Machine-learning estimates, not calculations

Calculations on BiI3(01-12)/Bi2Te2Se(0001) with estimated r2SCAN+rVV10 yield a work per unit area to separate the interface into two free surfaces of 0.19 J/m2.
Calculations on P63/mmc Mg(0001) on P-3m1 Er2O2Se(0001) with estimated r2SCAN+rVV10 (remark: this method failed a lab check: work of separation) yield a work per unit area to separate the interface into two free surfaces of 1.04 J/m2.
Calculations on Pt(100)/Co2FeAl(100) with estimated r2SCAN+rVV10 yield a work per unit area to separate the interface into two free surfaces of 5.96 J/m2.
Calculations on PtIn2(111)/ZnSiO3(100) with estimated r2SCAN+rVV10 (remark: this method failed a lab check: work of separation) yield a work per unit area to separate the interface into two free surfaces of 1.33 J/m2.
Calculations on TiSe2(0001)/WB2(10-12) with estimated r2SCAN+rVV10 yield a work per unit area to separate the interface into two free surfaces of 1.1 J/m2.
Calculations on Pb(100)/Mg(10-11) with estimated r2SCAN+rVV10 yield a work per unit area to separate the interface into two free surfaces of 1.11 J/m2.
With estimated r2SCAN+rVV10, we obtain for fcc Co(110)/Gd2BiO2(001) a work per unit area to separate the interface into two free surfaces of 2.87 J/m2.
Calculations on BaSnO3(100)/Sr2Ta2O7(010) with estimated r2SCAN+rVV10 yield a work per unit area to separate the interface into two free surfaces of 1.23 J/m2.
Calculations on Y(0001)/B-terminated TiB2(0001) with estimated r2SCAN+rVV10 (remark: this method has passed no lab check, and failed one on pairs that react) yield a reversible work per unit area to separate the interface into two free surfaces of 5.16 J/m2.
Calculations on Cu15Si4(110)/Hf(10-10) with estimated r2SCAN+rVV10 yield a work per unit area to separate the interface into two free surfaces of 3.9 J/m2.
With estimated r2SCAN+rVV10, we obtain for I4/mcm CoSn2(100) on P-62m Pd2Si(0001) a work per unit area to separate the interface into two free surfaces of 2.37 J/m2.
Calculations on P-4m2 AlInAs2(112) [zincblende (110)] on F-43m ZnSe(110) with estimated r2SCAN+rVV10 yield a work per unit area to separate the interface into two free surfaces of 1.35 J/m2.
With estimated r2SCAN+rVV10, we obtain for Ag3Sn(100)/ErMg(111) a work per unit area to separate the interface into two free surfaces of 2.32 J/m2.
Calculations on Cu(111)/B-terminated MgB2(0001) with estimated r2SCAN+rVV10 (remark: this method has passed no lab check, and failed one on pairs that react) yield a reversible work per unit area to separate the interface into two free surfaces of 4.03 J/m2.
Calculations on Fm-3m ThSe(100) on Pmmn Cu3Al(001) with estimated r2SCAN+rVV10 yield a work per unit area to separate the interface into two free surfaces of 2.06 J/m2.
With estimated r2SCAN+rVV10, we obtain for Ba(110)/quartz-type SiO2(0001) (remark: this method failed a lab check: a work of adhesion's change between two substrates) a reversible work per unit area to separate the interface into two free surfaces of 0.4 J/m2.